Output of a DFT surrogate for known or invented materials

- I4mm BaSrTi2O6(110) [perovskite (100)] on P63/mmc CaIn2P2(10-10): ML-r2SCAN+rVV10 with HSE06 band edges valence offset (film less substrate) -3.7 eV
- Fm-3m CaF2(111) on P-4m2 CdZnTe2(100) [zincblende (110)], fit 3: ML-r2SCAN+rVV10 with HSE06 band edges valence offset (film less substrate) -4.9 eV
- Pn-3m SiC2N4(111) on I-42d CuInSe2(110): ML-r2SCAN+rVV10 with HSE06 band edges valence offset (film less substrate) -1.8 eV
- SrO2(001) with a tetragonal GeO2(110) overlayer: ML-r2SCAN+rVV10 with HSE06 band edges valence offset (film less substrate) -2.8 eV
- t-HfO2(100) with a SrMg2Sb2(10-11) overlayer: ML-r2SCAN+rVV10 with HSE06 band edges valence offset (film less substrate) 4.1 eV
- GaAs(100) with a SrSnO3(001) overlayer: ML-r2SCAN+rVV10 with HSE06 band edges valence offset (film less substrate) -3.2 eV
- CrN(100) with a Bi2O2S(110) overlayer: ML-r2SCAN+rVV10 with HSE06 band edges valence offset (film less substrate) -0.8 eV
- Bi2Se3(0001) with a RbHoS2(0001) overlayer: ML-r2SCAN+rVV10 with HSE06 band edges (remark: 4f levels left out) valence offset (film less substrate) 1.0 eV
- R-3m Bi2GeTe4(0001) on P-4m2 Ga2AsP(100) [zincblende (110)]: ML-r2SCAN+rVV10 with HSE06 band edges valence offset (film less substrate) -0.2 eV
- ferroelectric orthorhombic HfO2(100) with a Cu2WS4(001) overlayer: ML-r2SCAN+rVV10 with HSE06 band edges valence offset (film less substrate) 1.9 eV
- SrSb2O6(10-12) with a PbS(110) overlayer: ML-r2SCAN+rVV10 with HSE06 band edges valence offset (film less substrate) 3.6 eV
- Rb2HgO2(101) with a GaP(111)B overlayer: ML-r2SCAN+rVV10 with HSE06 band edges valence offset (film less substrate) 2.2 eV
- tetragonal BaTiO3(110) with a CaZrO3(010) overlayer: ML-r2SCAN+rVV10 with HSE06 band edges valence offset (film less substrate) -0.2 eV
- Cu3AsS4(110) with a SrBiO3(011) overlayer: ML-r2SCAN+rVV10 with HSE06 band edges valence offset (film less substrate) -0.2 eV
- ZnO(0001)A with a Cu2ZnSiTe4(103) overlayer, fit 2: ML-r2SCAN+rVV10 with HSE06 band edges valence offset (film less substrate) 2.1 eV
- Ca4As2O(101) with a Cu3VS4(110) overlayer: ML-r2SCAN+rVV10 with HSE06 band edges valence offset (film less substrate) -1.1 eV
- tetragonal BaTiO3(110) with a CsF(100) overlayer: ML-r2SCAN+rVV10 with HSE06 band edges valence offset (film less substrate) -2.1 eV
- SnSe(100) [Pnma] with a SrMg2As2(0001) overlayer: ML-r2SCAN+rVV10 with HSE06 band edges valence offset (film less substrate) 0.1 eV
- MgAl2C2(0001) with a trigonal La2O3(0001) overlayer: ML-r2SCAN+rVV10 with HSE06 band edges valence offset (film less substrate) -3.1 eV
- HfS2(0001) with a La2SiO5(100) overlayer: ML-r2SCAN+rVV10 with HSE06 band edges valence offset (film less substrate) 0.3 eV
- SnS2(0001) with a Sb2TeSe2(0001) overlayer: ML-r2SCAN+rVV10 with HSE06 band edges valence offset (film less substrate) 2.0 eV
- Cu3VSe4(110) with a cubic C(100) overlayer: ML-r2SCAN+rVV10 with HSE06 band edges valence offset (film less substrate) -0.6 eV
- R-3 Y6WO12(11-20) on C2/c BiVO4(010): ML-r2SCAN+rVV10 with HSE06 band edges valence offset (film less substrate) 0.5 eV
- ZnTe(110) with a SrIn2O4(001) overlayer: ML-r2SCAN+rVV10 with HSE06 band edges valence offset (film less substrate) -2.4 eV